# Estimates from a network trained on simulations for known or invented materials (not first-principles results)

Within ML-r2SCAN+rVV10 shifted to the HSE06 gap, In2HgBr8 (C2/m) is found to have a theoretical maximum power conversion efficiency of a 0.5 μm thick solar cell from direct absorption of 2.7 %. VBeCsSi₂SeO₁₁ (P2) was studied in ML-r2SCAN shifted to the HSE06 gap, where its theoretical maximum power conversion efficiency of a 0.5 μm thick solar cell from direct absorption equals 0.1 %. Within ML-r2SCAN shifted to the HSE06 gap, AcMgO(AsO4) (P-1) is found to have a theoretical maximum power conversion efficiency of a 0.5 μm thick solar cell from direct absorption of 0.0 %. Tl2Y2CeSe6 (C2/m) was studied in ML-r2SCAN+rVV10 shifted to the HSE06 gap, where its theoretical maximum power conversion efficiency of a 0.5 μm thick solar cell from direct absorption equals 18.7 %. Au₂Ca₅O₈ (I4/mmm) was studied in ML-r2SCAN shifted to the HSE06 gap, where its theoretical maximum power conversion efficiency of a 0.5 μm thick solar cell from direct absorption equals 0.7 %. RhNaK₂Cl₆ (Fm3̄m) was studied in ML-r2SCAN+rVV10 shifted to the HSE06 gap, where its theoretical maximum power conversion efficiency of a 0.5 μm thick solar cell from direct absorption equals 0.8 %. Within ML-r2SCAN shifted to the HSE06 gap with spin–orbit coupling, In₂TlRbTe₄ (I422) is found to have a theoretical maximum power conversion efficiency of a 0.5 μm thick solar cell from direct absorption of 22.5 %. Within ML-r2SCAN+U shifted to the HSE06 gap, perovskite CoTlF₃ is found to have a theoretical maximum power conversion efficiency of a 0.5 μm thick solar cell from direct absorption of 0.0 %. Within ML-r2SCAN+rVV10 shifted to the HSE06 gap, C₉H₁₀FAsO₃ (Cc) is found to have a theoretical maximum power conversion efficiency of a 0.5 μm thick solar cell from direct absorption of 0.0 %. Within ML-r2SCAN shifted to the HSE06 gap, SnTiHfRa₃O₉ (Amm2) is found to have a theoretical maximum power conversion efficiency of a 0.5 μm thick solar cell from direct absorption of 0.0 %. Within ML-r2SCAN+rVV10 shifted to the HSE06 gap, GaAlCa₂Te₅ (Cmc2₁) is found to have a theoretical maximum power conversion efficiency of a 0.5 μm thick solar cell from direct absorption of 26.2 %. TlLiKCl₃ (P2₁/m) was studied in ML-r2SCAN+rVV10 shifted to the HSE06 gap, where its theoretical maximum power conversion efficiency of a 0.5 μm thick solar cell from direct absorption equals 0.0 %.